Q: What does ML-DFT-r2SCAN give for TaV4Si5As5 in P1?
A: The bulk resistivity at room temperature is 59 micro-ohm cm.

Q: What does ML-r2SCAN+rVV10 with HSE06 band edges give for Na2S(111) deposited on KGa3(112)?
A: The hole barrier from Na2S into KGa3 is -2.61 eV.

Q: What does ML-DFT-r2SCAN give for ScGa2 on BAs(001)?
A: The energy per unit interface area is 0.52 J/m².

Task: estimate the ML-HSE06 + SOC result for CdS0.375Te0.625/Hg0.125Cd0.875Te on MgS0.125Se0.0625Te0.8125(001) (remark: this method failed a lab check).
Answer: electron barrier from CdS0.375Te0.625 into Hg0.125Cd0.875Te 0.18 eV

Q: What does ML-DFT-r2SCAN give for tetragonal C3Hf4N5Nb4 in P4mm?
A: The enthalpy of formation is -1.34 eV atom⁻¹.

Q: What does ML-DFT-HSE06 give for monoclinic BeGe2Pd4S7 in Cc?
A: The enthalpy of formation is -0.53 eV atom⁻¹.

Task: estimate the ML-DFT-r2SCAN result for a (103)-oriented orthorhombic Nb6Si6Ti surface in Immm.
Answer: E_vac − EF 4.14 eV

Q: What does ML-r2SCAN with HSE06 band edges give for a vacancy on the lithium sublattice in orthorhombic Br4CaLi2 in Cmmm (remark: further charges may be stable)?
A: The acceptor ionization energy (-1/0) is 1.31 eV.

Task: estimate the ML-DFT-r2SCAN result for largely disordered LaW on amorphous HfO2 (remark: a learned potential made the glass).
Answer: rigid work of separation 3.49 J/m²

Q: What does ML-r2SCAN, quasi-harmonic to first order give for rhombohedral Ir4Ni3 in R-3m?
A: The mean linear thermal expansion coefficient at 300 K from r2SCAN is 8.3 ppm/°C.

Task: estimate the ML-PBE0 result for monoclinic Ca2La2O5 in C2/m.
Answer: ion-clamped dielectric constant 3.66

Task: estimate the ML-r2SCAN+rVV10 with HSE06 band edges result for P-3m1 AgScSe2(10-10) on P-31m SrSb2O6(10-11).
Answer: hole barrier from AgScSe2 into SrSb2O6 3.67 eV

Q: What does ML-r2SCAN with HSE06 band edges give for P on B's site in BiBH18C14 in F-43m (remark: further charges may be stable)?
A: The (0/+1) defect level above the top of the valence band is 1.77 eV.

Task: estimate the ML-r2SCAN with HSE06 band edges result for arsenic on the silicon site in monoclinic Cd3N8Si3Sm2 in Pm (remark: further charges may be stable; 4f levels left out).
Answer: (0/+1) defect level above the top of the valence band 2.53 eV

Task: estimate the ML-r2SCAN+rVV10 result for a (1-10)-oriented triclinic F15In2Pu2Tl surface in P1.
Answer: γ_surf 0.44 J/m²

Task: estimate the ML-HSE06 + SOC result for In0.0625Al0.25Ga0.6875N/AlN on Cd0.25Zn0.75O(10−10) (remark: this method failed a lab check).
Answer: electron barrier from In0.0625Al0.25Ga0.6875N into AlN 1.06 eV